Values estimated by a neural network for materials that may not exist (not first-principles results):

| compound | space group | case | theory | E_form [eV] |
|---|---|---|---|---|
| barium platinum silicide Ba2Pt2Si | C2/c, monoclinic | neutral vacancy on the Pt sublattice, in the platinum-rich limit | ML-r2SCAN meta-GGA | 2.28 |